ML-HSE06 gives TaSiMgOxNy glass (Ta:Si:Mg = 58:31:11, O:N = 60:40) (remark: a learned potential made the glass) a predicted gap with tail states of 3.2 eV. ML-r2SCAN+rVV10 predicts that P0.72Li0.18Ca0.1O1.99 glass (remark: a learned potential made the glass) has a Young's modulus (Y) of 51 GPa. ML-r2SCAN predicts that Ac3Os2Sn2(1 0 1) (I4/mmm) has an E_surf of 0.8 J/m2. ML-r2SCAN+rVV10 predicts that YIF8 (P-1) has a bulk modulus of 28 GPa. ML-r2SCAN+rVV10 gives Ag24Se20Te56 glass (remark: a learned potential made the glass) a mass density (ρ) of 6.5 g/cm³. ML-PBEsol predicts that ErNiSi2 (Cmcm) has an electrical resistivity at 300 K of 17 μΩ cm. ML-r2SCAN gives CaMg2Au3(10-10) (P6/mmm) an E_surf of 0.9 J/m2. ML-r2SCAN with HSE06 band edges predicts that LaB6 on CdZnTe2(001) (remark: this method failed a lab check) has an n-SBH of 0.5 eV. ML-r2SCAN with HSE06 band edges gives a chlorine dopant on an oxygen site in Mg2Nb2O7 (C2/m) (remark: further charges may be stable) an ε(0/+) − E_v of 3.9 eV. ML-r2SCAN gives Mg2Zn3Ag9Rh3O14 (P-1) a direction-averaged coefficient of linear thermal expansion (CLTE) at 300 K of 8 ppm/K. an ML model of a dielectric-dependent hybrid+SOC gives the β-In0.25Al0.75GaO3/β-Ga1.25Al0.75O3 heterojunction, strained to β-AlGaO3 (010) (remark: this method failed a lab check) a ΔE_c (second layer relative to the first layer) of 0.3 eV. ML-r2SCAN+U+rVV10 and HSE06 predicts that rubidium cobalt trifluoride (Cmcm) has an ε_∞ of 2.3. ML-r2SCAN predicts that Ta3Rh5 (Cmcm) has a formation enthalpy of -0.6 eV/atom. ML-r2SCAN gives Rh3Mo on amorphous HfSiO4 (remark: a learned potential made the glass; this method failed a lab check) an effective workfunction Φ_eff of 4.7 eV. ML-r2SCAN+rVV10 with HSE06 band edges gives MgAl2O4 (001) with a CoAl (110) overlayer an n-SBH of 3.4 eV. ML-r2SCAN+rVV10 predicts that Rb2GdBiO4 (Pnnm) has a bulk modulus of 54 GPa. ML-r2SCAN predicts that Hf3InB4(10-10) (P-6m2) has an electron work function of 3.9 eV. ML-r2SCAN+rVV10 gives amorphous Ti73B18Na5Al4 oxide (remark: a learned potential made the glass) a Young's modulus (Y) of 105 GPa. ML-r2SCAN gives CaMn4O5 (R-3c) a hole effective mass m_h* of 2.6 mₑ. ML-r2SCAN predicts that SiYAlLaOxNy glass (Si:Y:Al:La = 73:14:7:6, O:N = 89:11) (remark: a learned potential made the glass) has a predicted gap with tail states of 3.9 eV. ML-r2SCAN+U+rVV10 predicts that Tl2ZnCl2F2 (C2/m) has an electron effective mass of 0.6 mₑ. ML-r2SCAN gives Ca3Er2Cd4Pt (P6/mmm) a plasma frequency of 3.4 eV. ML-HSE06 predicts that K2TcWO6 (P-6m2) has a predicted band gap of 1.8 eV. ML-r2SCAN+rVV10 predicts that Ag3TlTiTe4(1 0 1) (Pnma) has an E_surf of 0.3 J/m2. ML-r2SCAN predicts that Co at infinite dilution in copper (Pm-3n) has an impurity solution energy relative to its pure element of 0.5 eV. ML-r2SCAN gives the neutral oxygen vacancy in Cu3ScO6 (P63mc) (O-rich growth conditions) a ΔE_f of 0.7 eV. ML-r2SCAN gives Al2Ge3O9 (P321) (remark: without LO-TO splitting) a highest optical phonon frequency at Γ of 973 cm⁻¹. an ML model of a dielectric-dependent hybrid+SOC gives the β-Ga0.5Al1.5O3/β-Al0.75In0.5Ga0.75O3 heterojunction, strained to β-Al0.5In0.5GaO3 (001) (remark: this method failed a lab check) a ΔE_c (second layer relative to the first layer) of -1.0 eV. ML-HSE06 gives Pd2S (P-421c) a predicted band gap of 0.0 eV. ML-r2SCAN gives a crystalline Nb3PtN4 gate on amorphous HfO2 (remark: a learned potential made the glass) an unrelaxed W_sep of 2.1 J/m2. ML-r2SCAN predicts that glassy Ni17Ti83 (remark: a learned potential made the glass) has a mass density (ρ) of 5.2 g/cm³. ML-r2SCAN predicts that ZnInSiAs3 (Cm) (remark: without LO-TO splitting) has a highest optical phonon frequency at Γ of 401 cm⁻¹.